Machine-learning estimates, not calculations

| formula | functional | remark | work of separation [J m-2] |
|---|---|---|---|
| P6/mmm ScB2(11-20) on R-3c LaCuO3(01-12) | ML-r2SCAN+rVV10 | - | 6.47 |
| hexagonal Zr(0001) deposited on hexagonal TiSe(10-10) | ML-r2SCAN+rVV10 | - | 2.46 |
| orthorhombic Pt2Ge3(001) deposited on hexagonal Ru(0001) | ML-r2SCAN+rVV10 | - | 3.3 |
| orthorhombic Ru2Si(100) deposited on TiSi2(001) [Fddd] | ML-r2SCAN+rVV10 | - | 5.11 |
| D03 Fe3Si(111) deposited on tetragonal CrO2(101) | ML-r2SCAN+rVV10 | - | 2.81 |
| cubic GaAs(110) deposited on cubic ZnS(110) | ML-r2SCAN+rVV10 | - | 1.4 |
| monoclinic Cu2SiSe3(010) deposited on orthorhombic Rb2PtS2(013) | ML-r2SCAN+rVV10 | - | 0.74 |
| trigonal CaMg2As2(0001) deposited on tetragonal Sr4As2O(101) | ML-r2SCAN+rVV10 | - | 0.79 |
| cubic NiAl(110) deposited on layered hexagonal MgMoN2(10-10) | ML-r2SCAN+rVV10 | this method failed a lab check: work of separation | 1.75 |
| hexagonal Mg(0001) deposited on orthorhombic LaAsTe(001) | ML-r2SCAN+rVV10 | this method failed a lab check: work of separation | 0.85 |
| cubic CsAu(100) deposited on orthorhombic PtGeSe(100) | ML-r2SCAN+rVV10 | - | 1.11 |
| tetragonal YSi2(001) deposited on tetragonal ZrSiSe(001) | ML-r2SCAN+rVV10 | - | 0.4 |